Surrogate-model predictions

Q: What does ML-estimated HSE06 give for F on O's site next to interstitial N in wurtzite ZnO (P63mc) (remark: shallow levels aren't counted)?
A: The (2+/+) defect level below the bottom of the conduction band is 2.17 eV.

Q: What does estimated HSE06 give for interstitial Cl next to interstitial N in rutile TiO2 (P42/mnm) (remark: shallow levels aren't counted)?
A: The (4+/3+) defect level below the bottom of the conduction band is 2.62 eV.

Task: estimate the ML-predicted HSE06 result for a nearest-neighbor Te(O)–Zr(Al) pair in alpha-Al2O3 (remark: shallow levels aren't counted).
Answer: (5+/4+) defect level below the bottom of the conduction band 7.91 eV

Q: What does ML-predicted HSE06 give for C on N's site next to Ta on Ga's site in wurtzite GaN (P63mc) (remark: shallow levels aren't counted)?
A: The (+/0) defect level below the bottom of the conduction band is 0.05 eV.

Q: What does estimated HSE06 give for a nearest-neighbor Sn(C)–V(Si) pair in 4H-SiC (remark: shallow levels aren't counted)?
A: The (+/0) defect level below the bottom of the conduction band is 2.29 eV.

Q: What does ML-predicted HSE06 give for a nearest-neighbor Ca(Si)–V(O) pair in α-quartz SiO2 (remark: shallow levels aren't counted)?
A: The (−/2−) defect level below the bottom of the conduction band is 2.49 eV.

Q: What does ML-predicted HSE06 give for a nearest-neighbor Ni(Si)–Na(i) pair in diamond cubic Si (remark: shallow levels aren't counted)?
A: The (+/0) defect level below the bottom of the conduction band is 0.7 eV.

Task: estimate the surrogate HSE06 result for a nearest-neighbor V(Ga)–Fe(i) pair in CuAu-I ordered InGaAs2 (#115) (ordered alloy) (remark: shallow levels aren't counted).
Answer: (0/−) defect level below the bottom of the conduction band 0.59 eV